an ML model of a dielectric-dependent hybrid + spin-orbit coupling gives β-Al0.5In0.5GaO3/β-Ga2O3 on β-Al0.75In0.25GaO3(010) (remark: this method failed a lab check) an electron barrier from the first layer into the second of 0.11 eV.